{"formula": "Pt (111)/ZrO2-terminated BaZrO3 (001) (cubic perovskite structure)", "xc": "ML-r2SCAN+rVV10", "remark": "this method failed a lab check", "work of separation [J/m²]": 1.37}
{"formula": "ZrPt15Mg4", "sg": "P4/mmm, #123", "case": "Mg/Zr site exchange, charge: 0", "xc": "ML-r2SCAN meta-GGA", "energy to exchange two nearby atoms [eV]": -0.12}
{"formula": "Cr2S2IF", "sg": "Imm2, #44", "case": "(110) slab", "xc": "ML-r2SCAN+rVV10", "surface energy [J/m2]": 0.53}
{"formula": "Rh (001)/Al-terminated AlB2 (0001) (aluminium diboride structure)", "xc": "ML-r2SCAN+rVV10", "remark": "this method failed a lab check", "work of separation [J/m²]": 5.12}
{"formula": "Ti6O11(OH)2 (protonated hexatitanate)", "sg": "C2/m, #12", "xc": "ML-r2SCAN meta-GGA", "shear modulus [GPa]": 39.9}
{"formula": "Fm-3m Co2FeAl(111) on P42/nmc HfO2(101)", "xc": "ML-r2SCAN+rVV10 with HSE06 band edges", "remark": "this method failed a lab check", "electron barrier [eV]": 2.25}
{"formula": "Be3K2S4", "sg": "P2/c, #13", "case": "at 300 K", "xc": "ML-r2SCAN meta-GGA", "isotopically pure lattice thermal conductivity [W/(m K)]": 1.93}
{"formula": "RhPtPd2Sc2", "sg": "I-4, #82", "case": "(102) slab", "xc": "ML-r2SCAN meta-GGA", "surface energy [J/m2]": 1.75}